{"compound": "trigonal CoSi9", "space_group": "P-3m1", "method": "ML-r²SCAN", "average linear thermal expansion coefficient at 300 K [×10⁻⁶ K⁻¹]": 5}
{"compound": "tetragonal FeNi4Zn5", "space_group": "P4/nmm", "method": "ML-r2SCAN, quasi-harmonic to first order", "average linear CTE at 300 K (r2SCAN) [×10⁻⁶ K⁻¹]": 14}
{"compound": "rhombohedral CaOP2", "space_group": "R-3m", "method": "ML-r2SCAN, quasi-harmonic to first order", "average linear CTE at 300 K (r2SCAN) [×10⁻⁶ K⁻¹]": 10}
{"compound": "InTmSb2", "space_group": "P-4m2", "method": "ML-r2SCAN+rVV10", "average linear thermal expansion coefficient at 300 K [×10⁻⁶ K⁻¹]": 7}